# Approximate values from a learned model for possibly hypothetical materials (not first-principles results)

## K2OsO2Cl4 [I4/mmm]
ML-r2SCAN+rVV10 results
m_e*: 3.6 m0

## V(110)/Mg2SiO4(100) interface
ML-r2SCAN+rVV10 with HSE06 band edges results
electron Schottky barrier: 2.30 eV

## Sc2Tm3Fe2(100) surface [P-1]
ML-DFT (PBEsol) results
E_vac − E_F: 2.91 eV

## BaGeP2 [I-42d]
ML-DFT (r2SCAN) results
m_e*: 0.46 m0

## non-crystalline indium magnesium zinc gallium oxide (Mg/(In+Mg+Zn+Ga) = 0.25, Zn/(In+Mg+Zn+Ga) = 0.21, Ga/(In+Mg+Zn+Ga) = 0.12)
ML-r2SCAN+rVV10 results
remark: a learned potential made the glass
elastic modulus: 109 GPa

## MgGaGeN3 [P4122]
ML-DFT (r2SCAN) results
remark: without LO-TO splitting
highest optical phonon frequency at Γ: 764 cm⁻¹

## YSn2Ge4AsO13 [P-4]
ML-DFT (r2SCAN) results
ε_inf: 3.95

## FeF2(101) on TiB2(0001), coincidence cell 3
ML-r2SCAN+rVV10 results
remark: this method failed a lab check
work of separation: 3.36 J m-2

## Ba4Se3S [I4/mmm]
ML-hybrid DFT (HSE06) results
predicted energy gap: 2.88 eV

## P63/mmc CuS(0001) on R-3m Ba3P2O8(0001)
ML-r2SCAN+rVV10 with HSE06 band edges results
remark: this method failed a lab check
electron Schottky barrier: 3.97 eV

## Mg14Sc3Sn3Hg6Au2 [Cmcm]
ML-DFT (r2SCAN) results
bulk modulus B: 59 GPa

## W3Cr/SiO2 interface
ML-DFT (r2SCAN) results
remark: a learned potential made the glass; this method failed a lab check
effective gate work function φ_m,eff: 4.15 eV